formula; symmetry; theory; formation energy with SOC [eV per atom]
K2Na2ThTe3Se; C2/c; ML-r2SCAN+rVV10; -1.39